Estimated by a model fitted to DFT

1. HfO2(110) (Pca21)/SrGd2O4(001) (Pnma) interface: estimated r²SCAN+rVV10 work of separation 1.83 J/m^2
2. ScN(100) (Fm-3m)/LiCl(100) (Fm-3m) interface: estimated r²SCAN+rVV10 work of separation 0.39 J/m^2
3. LaCu2(0001) (P6/mmm)/MgAg(110) (Pm-3m) interface: estimated r²SCAN+rVV10 work of separation 2.21 J/m^2
4. TiTe2(0001) (P-3m1)/Ta3B2(100) (P4/mbm) interface: estimated r²SCAN+rVV10 work of separation 1.68 J/m^2
5. Mg(0001) on ZrO2(001) (tetragonal zirconia structure): estimated r²SCAN+rVV10 (remark: this method failed a lab check: a work of adhesion's change between two substrates) work of separation 0.98 J/m^2
6. Ti3AlN(110) (Pm-3m)/LaSeF(10-14) (P63/mmc) interface: estimated r²SCAN+rVV10 (remark: this method failed a lab check: work of separation) work of separation 2.2 J/m^2
7. P-3m1 Ag2F(10-10) on Fm-3m NaCl(110): estimated r²SCAN+rVV10 (remark: this method failed a lab check: work of separation) work of separation 1 J/m^2
8. BiOF(001) (P4/nmm)/HfO2(100) (P42/nmc) interface: estimated r²SCAN+rVV10 work of separation 0.86 J/m^2
9. C2/m Ni3Sn4(100) on Cmcm TiSi2(010): estimated r²SCAN+rVV10 work of separation 2.97 J/m^2
10. V2C(010) (Pbcn)/NiO(100) (Fm-3m) interface: estimated r²SCAN+rVV10 (remark: this method failed a lab check: work of separation) work of separation 1.74 J/m^2
11. Lu(0001) (P63/mmc)/HgIn(10-14) (R-3m) interface: estimated r²SCAN+rVV10 work of separation 2.42 J/m^2
12. Pt(100) (Fm-3m)/ScPt3(110) (Pm-3m) interface: estimated r²SCAN+rVV10 work of separation 4.38 J/m^2
13. TiAl3(001) (I4/mmm)/SiO2(001) (P43212) interface: estimated r²SCAN+rVV10 (remark: this method failed a lab check: work of separation) work of separation 2.54 J/m^2
14. Al(110) (Fm-3m)/BeF2(10-11) (P3121) interface: estimated r²SCAN+rVV10 (remark: this method failed a lab check: work of separation) work of separation 0.64 J/m^2
15. Co2MnGa(110) (Fm-3m)/RbHoS2(10-14) (R-3m) interface: estimated r²SCAN+rVV10 (remark: this method failed a lab check: work of separation) work of separation 1.21 J/m^2
16. Ni3Sn4(001) (C2/m)/HfIr3(100) (Pm-3m) interface: estimated r²SCAN+rVV10 work of separation 4.55 J/m^2
17. TiN(001) on In2O3(11−20) (corundum structure): estimated r²SCAN+rVV10 (remark: this method failed a lab check: a work of adhesion's change between two substrates) work of separation 1.92 J/m^2
18. MnIr(110) (P4/mmm)/AlSb(110) (F-43m) interface: estimated r²SCAN+rVV10 (remark: this method failed a lab check: work of separation) work of separation 2.59 J/m^2
19. Ti3SiC2(10-12) (P63/mmc)/InGaSb2(100) (P-4m2) [zincblende (110)] interface: estimated r²SCAN+rVV10 (remark: this method failed a lab check: work of separation) work of separation 1.49 J/m^2
20. P4/mmm CuAu(101) on Pnma PtSi(101): estimated r²SCAN+rVV10 work of separation 2.49 J/m^2
21. BP(100) (F-43m)/BeF2(10-11) (P3121) interface: estimated r²SCAN+rVV10 work of separation 1.3 J/m^2
22. Zr5Te4(100) (I4/m)/BeTe(110) (F-43m) interface: estimated r²SCAN+rVV10 (remark: this method failed a lab check: work of separation) work of separation 0.74 J/m^2
23. Sr2NI(0001) (R-3m)/CaMg2Sb2(0001) (P-3m1) interface: estimated r²SCAN+rVV10 work of separation 0.24 J/m^2
24. Pmmn CuTe(001) on P-43m Cu3TaSe4(100): estimated r²SCAN+rVV10 (remark: this method failed a lab check: work of separation) work of separation 0.49 J/m^2
25. Nb(110) (Im-3m)/Sb2Te2Se(0001) (R-3m) interface: estimated r²SCAN+rVV10 (remark: this method failed a lab check: work of separation) work of separation 2.11 J/m^2
26. Nb5Ge3(110) (I4/mcm)/TaS2(0001) (P63/mmc) interface: estimated r²SCAN+rVV10 work of separation 2.05 J/m^2
27. NiB(111) (Cmcm)/V3B2(201) (P4/mbm) interface: estimated r²SCAN+rVV10 work of separation 4.57 J/m^2
28. CdSe(11-20) (P63mc)/Ba2ZnSb2(010) (Ibam) interface: estimated r²SCAN+rVV10 work of separation 0.8 J/m^2
29. Hf(0001)/B-terminated W2B(001): estimated r²SCAN+rVV10 (remark: this method has passed no lab check, and failed one on pairs that react) work of separation 4.85 J/m^2
30. Fm-3m PtIn2(110) on P21/m MoTe2(001): estimated r²SCAN+rVV10 work of separation 0.76 J/m^2
31. Re(0001) on Ta-ended Ta2N(10−11) (ε-Fe2N structure): estimated r²SCAN+rVV10 (remark: this method has passed no lab check, and failed one on pairs that react) work of separation 4.98 J/m^2
32. Ru(10-10) (P63/mmc)/ZrS(001) (P4/nmm) interface: estimated r²SCAN+rVV10 work of separation 2.54 J/m^2